{"compound": "IrCoTe4", "space_group": "#10", "method": "ML-r2SCAN+rVV10", "cohesive energy with SOC [eV per atom]": 3.6}
{"compound": "Na2GeAs2", "space_group": "#72", "method": "ML-r2SCAN+rVV10", "cohesive energy with SOC [eV per atom]": 2.9}